Estimates for ideal, clean interfaces

Formula	Theory	Remark	Work of separation [J/m²]
orthorhombic Pt₂Ge₃(001) deposited on hexagonal NbB₂(112̄0)	estimated r2SCAN+rVV10	-	2.79
P-Ti₃AlC(100) deposited on hexagonal ZrNi₃(101̄0)	estimated r2SCAN+rVV10	-	3.92
Al(001) coating on B-ended MgB₂(101̄4)	estimated r2SCAN+rVV10	this method has passed no lab check, and failed one on pairs that react	1.77
Fm-3m Mg2Ge(110) on Fd-3m Bi2Sn2O7(110)	estimated r2SCAN+rVV10	-	1.65
rhombohedral CuAlO₂(011̄2) deposited on monoclinic XeF₄(102̄)	estimated r2SCAN+rVV10	-	1.47
Pm-3m MgAu(111) on Fm-3m Co2MnAl(111)	estimated r2SCAN+rVV10	-	2.85
P63/mmc La(0001) on Pm-3m K3OI(100)	estimated r2SCAN+rVV10	this method failed a lab check: work of separation	1.32
fcc Cu(110) deposited on tetragonal BaS₃(100)	estimated r2SCAN+rVV10	this method failed a lab check: work of separation	1.97
P63/mmc BaNiO3(11-20) on Immm Li2PdO2(001)	estimated r2SCAN+rVV10	-	0.81
trigonal NiTe₂(0001) deposited on tetragonal Fe₂B(101)	estimated r2SCAN+rVV10	-	1.87
monoclinic CoGe(100) deposited on rhombohedral InBO₃(101̄4)	estimated r2SCAN+rVV10	this method failed a lab check: work of separation	0.92
P63/mmc AuSn(0001) on Pnma Ca3SiO(110)	estimated r2SCAN+rVV10	this method failed a lab check: work of separation	1.94
apatite Ca₅P₃O₁₂F(0001) deposited on cubic InSb(111)A	estimated r2SCAN+rVV10	-	0.6
CsCl-type TiRe(100) deposited on face-centered cubic Al(100)	estimated r2SCAN+rVV10	-	5.21
hexagonal LaCu₂(0001) deposited on cubic LaPt₂(111)	estimated r2SCAN+rVV10	-	2.58
cubic ScAl₃(100) deposited on AlB2-type ThNi₂(101̄1)	estimated r2SCAN+rVV10	-	3.19